compound	space group	case	method	median mean free path of heat carriers [nm]
SrB2O4	R-3c	at 300 K	ML-r2SCAN	13.0
BaCeS3 (barium cerium sulfide)	Pnma, No. 62	at 300 K	ML-r²SCAN+rVV10	20.9